| Formula | Space group | System | Method | Remark | Result |
|---|---|---|---|---|---|
| Na12Ta3Cu4SbO18 | P-1, #2 | Mg-for-Na substitution, in the growth that favours it most | ML-r2SCAN with HSE06 band edges | further charges may be stable | E_form (EF at midgap) 1.67 eV |
| Sr-Pt-Ag-Ga compound SrPtAgGa2 | P4/nmm, #129 | - | ML-r2SCAN | - | shear modulus G 22.0 GPa |
| film of monoclinic Nb2Se3 (10-1) on orthorhombic Ca2Si (001) | - | - | ML-r2SCAN+rVV10 with HSE06 band edges | this method failed a lab check | n-type barrier height 0.69 eV |
| Ba-In compound Ba8In | I4/mmm, #139 | (100) face | ML-r2SCAN | - | E_vac − EF 2.30 eV |
| LaTaO3(TeO3) | P-1 | Co on Te's site | an ML model of the study of a defect (r2SCAN+rVV10, against HSE06's band edges, with one trapped carrier's self-interaction removed) | further charges may be stable | defect formation enthalpy at mid-gap EF under the growth conditions most favourable to the defect 1.65 eV |
| β-Al0.75In0.5Ga0.75O3–β-Ga1.75Al0.25O3 heterointerface, pseudomorphic on β-Al0.75In0.5Ga0.75O3(010) | - | - | an ML model of a dielectric-dependent hybrid+SOC | this method failed a lab check | valence band discontinuity ΔEv (positive if higher in β-Al0.75In0.5Ga0.75O3) -0.05 eV |
| Cs3BiSc2Se6 | C2/m | - | ML-HSE06 | - | predicted band gap Eg 2.73 eV |
| I41md NbP(001) on P63/mmc VP(10-10) | - | - | ML-r2SCAN+rVV10 | this method failed a lab check | work of separation W_sep 3.73 J/m2 |
| zirconium aluminum germanide (Zr2AlGe) | Amm2, #38 | - | ML-r2SCAN | - | predicted band gap Eg 0.00 eV |
| amorphous Ti64Sn36 oxide | - | - | ML-r2SCAN+rVV10 | a learned potential made the glass | energy of formation ΔEf -2.77 eV/atom |
| amorphous Ta0.6Si0.38Y0.02OxNy (N/(N+O) = 0.36) | - | - | an ML model of a learned potential | - | mass density ρm 5.86 g cm⁻³ |
| amorphous Si0.86Al0.14OxNy (N/(N+O) = 0.05) | - | - | ML-r2SCAN+rVV10 | a learned potential made the glass | energy of formation ΔEf -2.86 eV/atom |
| NdMoBO6 | P2_1/c, #14 | - | ML-r2SCAN | - | electron band mass 6.2 mₑ |
| Ba3MgCdPo3O11 | R-3m, #166 | - | ML-HSE06 | - | ε∞ 4.81 |
| orthorhombic GeAsSe (001)/tetragonal HgCdTe2 (001) [zincblende (100)] | - | - | ML-r2SCAN+rVV10 with HSE06 band edges | - | valence band discontinuity ΔEv (positive if higher in GeAsSe) -1.08 eV |
| β-In0.25Al0.75GaO3–β-Al1.25In0.25Ga0.5O3 heterointerface, pseudomorphic on β-Al0.75Ga1.25O3(001) | - | - | an ML model of a dielectric-dependent hybrid+SOC | this method failed a lab check | valence band discontinuity ΔEv (positive if higher in β-Al0.75In0.25GaO3) 0.19 eV |
| Nb2Ru2SO7 | Amm2, #38 | Ru/Nb site exchange, charge: 0 | ML-r2SCAN | - | energy cost of swapping two nearby atoms 0.25 eV |
| strontium cadmium phosphide (Sr2Cd2P3) | C2/m, #12 | (11-1) face | ML-r2SCAN+rVV10 | - | surface energy 0.82 J/m2 |
| OsB2 on a H-terminated diamond (001) substrate | - | - | ML-r2SCAN | - | energy per unit interface area 2.75 J/m2 |
| film of MAX-phase Ti2AlN (0001) on rhombohedral Bi2Te2S (0001) | - | - | ML-r2SCAN+rVV10 with HSE06 band edges | this method failed a lab check | n-type barrier height -0.71 eV |
| Zn5Te6P10 | Pbcn, #60 | - | ML-r2SCAN and r2SCAN+rVV10 | - | ε∞ 10.6 |
| AgNdW2O8 | P1 | - | ML-r2SCAN | - | shear modulus G 41.3 GPa |
| GeInPdTeSe2 | Cmcm, #63 | - | ML-r2SCAN+rVV10 | - | ħω_p 3.15 eV |
| Be3Al4O9 | R3m | - | an ML model of a calculation of effective masses (r2SCAN on HSE06's structure, without spin-orbit coupling) | - | avg. mh* 3.5 mₑ |